Surrogate-model predictions

estimated HSE06 gives the Mn–S complex (Mn_Ga–S_N) in wurtzite GaN [P6_3mc, No. 186] (remark: shallow levels aren't counted) a charge-state transition level (+1/0) referenced to the VBM of 1.22 eV.
ML-predicted HSE06 gives the vacancy–Na complex (v_Si–Na_i) in alpha-quartz SiO2 [P3_221, No. 154] (remark: shallow levels aren't counted) a charge-state transition level (0/-1) referenced to the VBM of 2.73 eV.
ML-predicted HSE06 predicts that the Se–Li complex (Se_O–Li_i) in β-Ga2O3 (remark: shallow levels aren't counted) has a charge-state transition level (+3/+1) referenced to the VBM of 1.16 eV.
ML-estimated HSE06 predicts that the Al–Cu complex (Al_Mo–Cu_Mo) in 2H-MoS2 [P6_3/mmc, No. 194] (remark: shallow levels aren't counted) has a charge-state transition level (-1/-2) referenced to the VBM of 0.47 eV.
surrogate HSE06 gives the N–N complex (N_O–N_O) in o-HfO2 [Pca2_1, No. 29] (remark: shallow levels aren't counted) a charge-state transition level (+2/+1) referenced to the VBM of 2.49 eV.
surrogate HSE06 predicts that the Ga–Sn complex (Ga_Si–Sn_C) in 4H-SiC [P6_3mc, No. 186] (remark: shallow levels aren't counted) has a charge-state transition level (0/-1) referenced to the VBM of 1.6 eV.
ML-estimated HSE06 gives the I–F complex (I_F–F_i) in fluorite CaF2 (remark: shallow levels aren't counted) a charge-state transition level (0/-1) referenced to the VBM of 3.42 eV.
ML-HSE06 predicts that interstitial Co next to interstitial Cu in diamond cubic Si [Fd-3m] (remark: shallow levels aren't counted) has a charge-state transition level (+1/0) referenced to the VBM of 0.74 eV.
ML-estimated HSE06 predicts that Si on La's site next to interstitial Mn in hexagonal La2O3 [P-3m1] (remark: shallow levels aren't counted) has a charge-state transition level (+5/+4) referenced to the VBM of 1.33 eV.
ML-estimated HSE06 predicts that the Sr–W complex (Sr_In–W_In) in InGaZnO4 [P2/m, No. 10] (ordered mixed crystal) (remark: shallow levels aren't counted) has a charge-state transition level (+2/+1) referenced to the VBM of 2.4 eV.
surrogate HSE06 predicts that the Re–Ta complex (Re_Hf–Ta_Hf) in HfZrO4 [Pc, No. 7] (ordered mixed crystal) (remark: shallow levels aren't counted) has a charge-state transition level (-3/-4) referenced to the VBM of 5.29 eV.
ML-estimated HSE06 predicts that Sb on Si's site next to interstitial O in beta-Si3N4 [P63/m] (remark: shallow levels aren't counted) has a charge-state transition level (-1/-2) referenced to the VBM of 5.39 eV.
ML-HSE06 predicts that the Ge–P complex (Ge_Al–P_Al) in wurtzite AlN (remark: shallow levels aren't counted) has a charge-state transition level (-1/-3) referenced to the VBM of 5.31 eV.
ML-HSE06 gives the Al–P complex (Al_Mg–P_O) in B1 MgO (remark: shallow levels aren't counted) a charge-state transition level (+6/+4) referenced to the VBM of 0.25 eV.